We used a machine-learned model to estimate what the named method would give for every value below; these are not calculations or measurements. Some random noise has been added.

ML-r2SCAN relaxed work of separation (impurity left on the energetically preferred surface) for a layer of Al (001) on a substrate of TiSi2 (111) (C54 structure) with H at a coverage of 1/3 ML sandwiched between them (remark: not checked against measurements): 1.4 J/m².
For the P_Si substitutional defect at the buried interface of Zr3Ga2-covered Si (100) (remark: an idealized interface), we find the ML-r2SCAN best-site segregation energy to be -0.97 eV.
Entry for Bi substituting for Ge paired with a Co interstitial in zinc-blende Si₀.₅Ge₀.₅ (modeled as an ordered alloy): ML-HSE06 E_bind (positive if bound) for neutral pair from neutral constituents = about -0.1 eV.
System: a film of Pt (111) on HfO2 (001) (baddeleyite structure) with Ti impurities at 1.3e15 cm⁻² at the interface (remark: not checked against measurements); functional: ML-r2SCAN; relaxed separation work: 2.1 J/m².
